# Approximate values from a learned model (not simulated directly)

[ML-r²SCAN] Si3ZrO8 [#115], (201) surface plane: surface energy σ = 1.23 J m-2
[ML-r²SCAN with HSE06 band edges] CuCrTaO6 [#102], Ni_Cr center (remark: further charges may be stable): (+/0) level relative to the valence band maximum = 0.59 eV
[ML-r²SCAN] V2Al5 [C2/m]: shear modulus G = 91 GPa
[ML-r²SCAN] Cu5MoO4 [#41]: ΔEf = -0.87 eV atom⁻¹
[ML-r²SCAN+U] Al2O2(TeO3) [#14], Al–Te antisite pair, charge: 0: ΔE for site exchange of a nearby atom pair = 3.09 eV
[ML-r²SCAN+rVV10 with HSE06 band edges] ordered Hg0.25Mg0.75S [#115], Mg_i center (remark: further charges may be stable): (+/0) level relative to the valence band maximum = 2.48 eV
[an ML model of the study of adsorption in HSE06 (starting from r²SCAN's structures)] Ti7Ta [#187], (10-12) surface plane: E_ads of CO (HSE06) = -3.78 eV
[ML-r²SCAN] amorphous B23Zn21.2O55.8 (remark: a learned potential made the glass): static relative permittivity = 8.0
[ML-r²SCAN with hybrid band edges] amorphous Si0.6Mg0.4O1.16N0.29 on GaN (remark: a learned potential made the glass; this method failed a lab check): electron injection barrier = 2.83 eV
[ML-r²SCAN] AgNO3 [#161], V_O⁰ center, in the oxygen-rich limit: ΔEf = 1.08 eV
[ML-r²SCAN+rVV10 with HSE06 band edges] antifluorite sodium oxide (110) grown on tetragonal tin dioxide (110): valence-band edge of the film above that of the substrate = 1.42 eV
[ML-r²SCAN+rVV10 with HSE06 band edges] Ga2SiTe [I-42d], F on Te's site, in the growth that favours it most (remark: further charges may be stable): ΔHf (EF = E_VBM + Eg/2) = 2.26 eV
[ML-r²SCAN] SrTeCrO7 [P21/c], (001) surface: VBM depth below vacuum = 7.89 eV
[ML-r²SCAN+rVV10 with HSE06 band edges] cubic hafnium nitride (100)/trigonal BaMg2As2 (0001) (remark: this method failed a lab check): ΦBn = 0.01 eV
[ML-r²SCAN+rVV10] amorphous GeSiTe (atomic ratio Ge:Si:Te = 46:12:42) (remark: a learned potential made the glass): density ρ = 5.11 g/cc
[ML-r²SCAN+rVV10] Au2SnMoS6 [#44], (105) surface plane: surface energy σ = 0.27 J m-2
[ML-r²SCAN with HSE06 band edges] Li8N2Te [#109], S_N center (remark: further charges may be stable): (+/0) level relative to the valence band maximum = 3.26 eV
[ML-r²SCAN] Sc2ZnSn2 [#127]: shear modulus G = 37.1 GPa
[ML-r²SCAN] Zr8C7Sb2 [#65]: ΔEf = -0.90 eV atom⁻¹
[ML-r²SCAN+rVV10 with HSE06 band edges] WSeS [#187], V_Se center, in the growth regime where the defect forms most readily (remark: further charges may be stable): ΔHf (EF = E_VBM + Eg/2) = 1.80 eV
[ML-HSE] Na6Mo10O33 [P-1], interstitial H (remark: further charges may be stable): (+/0) level relative to the valence band maximum = 3.04 eV
[ML-HSE] BaGe2P2 [P42mc], Se on P's site (remark: further charges may be stable): (+/0) level relative to the valence band maximum = 1.22 eV
[ML-r²SCAN] CsMg3ZnP3 [#25]: average linear thermal expansion coefficient at 300 K = 15.5 ppm/K
[ML-r²SCAN] GaTaO4 [#18]: estimated band gap = 3.76 eV
[ML-r²SCAN+rVV10 with HSE06 band edges] orthorhombic lead(II) oxide (100) grown on cubic zinc sulfide (111)A: valence-band edge of the film above that of the substrate = -0.25 eV
[ML-r²SCAN+rVV10 with HSE06 band edges] Fm-3m LaTe(100) on Fm-3m HfO2(110), fit 2 (remark: this method failed a lab check): ΦBn = 0.82 eV
[ML-r²SCAN+rVV10] amorphous Ba54Sc29Ni17 oxide (remark: a learned potential made the glass): Young's modulus of elasticity = 55 GPa
[ML-r²SCAN with HSE06 band edges] BaLa2O4 [#62], Cl_O center, in the growth regime where the defect forms most readily (remark: further charges may be stable): ΔHf (EF = E_VBM + Eg/2) = 0.24 eV
[ML-r²SCAN+rVV10] amorphous B28Zn15.1O57 (remark: a learned potential made the glass): E_form = -2.24 eV atom⁻¹
[ML-r²SCAN+rVV10 with HSE06 band edges] titanium disilicide (010) (Fddd)/cubic indium phosphide (110) (remark: this method failed a lab check): ΦBn = 0.37 eV
[ML-r²SCAN] amorphous Al95W5 oxide (remark: a learned potential made the glass): static relative permittivity = 8.8
[ML-r²SCAN+U] Si2NiAgGe6 [#2] (remark: without LO-TO splitting): ω_max(Γ) = 381 1/cm